# Output of a DFT surrogate for real and hypothetical materials (not calculations)

crystal; space group; system; functional; four-phonon scattering as a percentage of all scattering of heat-carrying phonons
MgBi2S6; Pmm2; absolute temperature 300 K; ML-r²SCAN; 10.5
HgTl4As4Se; R3m; absolute temperature 300 K; ML-r2SCAN+rVV10; 33.8
SnI2; R-3m; absolute temperature 300 K; ML-r2SCAN+rVV10; 16.4
In14O15; P-1; at 300 K; ML-r2SCAN+U; 8.8